{"formula": "amorphous Zr47Ba41Sb12 oxide", "xc": "ML-r²SCAN+rVV10", "remark": "a learned potential made the glass", "density ρ [g/cm^3]": 5.28}
{"formula": "a-(Al2O3)0.42(B2O3)0.261(SiO2)0.319", "xc": "ML-r²SCAN+rVV10", "remark": "a learned potential made the glass", "density ρ [g/cm^3]": 2.53}